Values estimated by a neural network for known or invented materials (not first-principles results).

[ML-r²SCAN] crystalline CuTiC2 gate electrode on a-Al2O3 (remark: a learned potential made the glass; this method failed a lab check): effective metal work function = 4.1 eV
[ML-r²SCAN] crystalline Ni3Tc gate electrode on a-ZrO2 (remark: a learned potential made the glass; this method failed a lab check): effective metal work function = 4.4 eV
[ML-r²SCAN] AlRh on amorphous HfO2 (remark: a learned potential made the glass; this method failed a lab check): effective metal work function = 4.0 eV
[ML-r²SCAN] Ta3La gate electrode on a-HfO2, with 2 O/nm² at the interface (remark: a learned potential made the glass; this method failed a lab check): effective metal work function = 3.4 eV